Estimates, from a fitted model

# ML-estimated direct bandgap [electron-volts]; ML-estimated formation enthalpy per atom [eV/atom]
BaMgCuSe<sub>3</sub>: 1.8, -1.37
Al<sub>0.09</sub>Ga<sub>1.91</sub>O<sub>3</sub>: 5.2, -2.31
Rb5SiSn8: 0.8, -0.26
KTbSe<sub>2</sub>: 3.6, -2.00
K<sub>2</sub>TcH<sub>6</sub> (#14): 3.8, -0.21
Li<sub>2</sub>Zr<sub>4</sub>O<sub>9</sub>: 5.4, -3.49
Fe<sub>2</sub>Re<sub>2</sub>O<sub>7</sub>: 0.56, -1.64
ZnSbSe2I: 1.8, -0.47
RbCdAs: 0.67, -0.48
SnP<sub>2</sub>: 1.2, -0.13
Ba<sub>1.7</sub>Sr<sub>0.3</sub>BiNbO<sub>6</sub>: 3.1, -2.69
(BH<sub>3</sub>NH<sub>3</sub>)<sub>3</sub>Bi<sub>2</sub>Br<sub>9</sub>: 3.3, -0.52
BiS<sub>0.37</sub>Se<sub>0.63</sub>I: 1.4, -0.38
SrCu<sub>3</sub>InSe<sub>4</sub>: 1.6, -0.79
VSbIr: 0.78, -0.38
CsGdNbTl3S6: 2.4, -1.17